Estimates, from a fitted model

For each compound: ML-estimated formation enthalpy [eV per atom]; ML-estimated average atomic volume [Å^3]
AmBr3 | -2.00 29.6
LiUO3 | -3.18 12.62
ThGa2O4F2 | -3.14 12.17
Th0.45As11Tm2.55 | -0.67 21.9
U2SiK4O10 | -2.96 16.34
PuH2 | -0.61 12.56
NpSi3 | -0.40 16.69
ThPd2In | -0.83 20.8
UZnGe2O7 | -2.39 13.34
Pa0.8P0.2Br4 | -1.46 34.2
trigonal Ac2S3 (P-3m1) | -2.53 27.7
Pa2FeO6 | -3.28 12.98
ThNi3 | -0.40 15.46
UAs2O6 | -2.18 15.04